Estimates for ideal, clean interfaces

[surrogate r2SCAN+rVV10] hexagonal LaZn₅ (101̄0) on an orthorhombic RbO (011) substrate (remark: this method failed a lab check: work of separation): work of separation per unit area = 0.49 J m-2
[surrogate r2SCAN+rVV10] C2/m Pt3Si(110) on Fd-3m HfMo2(111): work of separation per unit area = 5.59 J m-2
[surrogate r2SCAN+rVV10] cubic LaMg₂ (110) on a hexagonal Sc₂O₂S (0001) substrate (remark: this method failed a lab check: work of separation): work of separation per unit area = 1.07 J m-2
[surrogate r2SCAN+rVV10] cubic LuRh₂ (100) on a rhombohedral ZnSnF₆ (011̄2) substrate (remark: this method failed a lab check: work of separation): work of separation per unit area = 3.43 J m-2
[surrogate r2SCAN+rVV10] cubic ZrRh₃ (110) on a tetragonal YSi₂ (001) substrate: work of separation per unit area = 5.2 J m-2
[surrogate r2SCAN+rVV10] cubic LaSb (100) on a rhombohedral PdCoO₂ (011̄5) substrate: work of separation per unit area = 2.06 J m-2
[surrogate r2SCAN+rVV10] tetragonal RbAlF₄ (100) on an orthorhombic ZnGeN₂ (100) substrate: work of separation per unit area = 1 J m-2
[surrogate r2SCAN+rVV10] cubic TiN (100) on an orthorhombic CaAg (111) substrate: work of separation per unit area = 1.11 J m-2
[surrogate r2SCAN+rVV10] hexagonal TiB₂ (0001) on a TiO₂ (101) (I4₁/amd) substrate (remark: this method failed a lab check: work of separation): work of separation per unit area = 3.32 J m-2
[surrogate r2SCAN+rVV10] CuZn (110) in contact with Fe2P-type Pd₂Si (112̄1) (remark: this method has passed no lab check, and failed one on pairs that react): interface separation energy = 2.69 J m-2
[surrogate r2SCAN+rVV10] R3m NiS(10-11) on Pm-3n V3Si(100): work of separation per unit area = 4.04 J m-2
[surrogate r2SCAN+rVV10] R-3m Bi4Se3(0001) on R-3 MgTiO3(0001) (remark: this method failed a lab check: work of separation): work of separation per unit area = 0.4 J m-2
[surrogate r2SCAN+rVV10] cubic HfN (100) on a B2 TiRe (100) substrate: work of separation per unit area = 6.74 J m-2
[surrogate r2SCAN+rVV10] Pnma BaBr2(100) on Pm-3m Na3OCl(100): work of separation per unit area = 0.71 J m-2
[surrogate r2SCAN+rVV10] Fm-3m YP(100) on P63/mmc Zr2InN(0001): work of separation per unit area = 2.58 J m-2
[surrogate r2SCAN+rVV10] Pb(111) on W5Si3(101) (W5Si3 structure) (remark: this method has passed no lab check, and failed one on pairs that react): interface separation energy = 1.82 J m-2